Machine-learning estimates, not calculations

IrGe(011) (Pnma)/Tc(0001) (P63/mmc) interface / ML-estimated r2SCAN+rVV10 / work of separation 3.5 J m-2
PdAs2(110) (Pa-3)/Cu2ZnSiTe4(110) (I-42m) interface / ML-estimated r2SCAN+rVV10 (remark: this method failed a lab check: work of separation) / work of separation 0.9 J m-2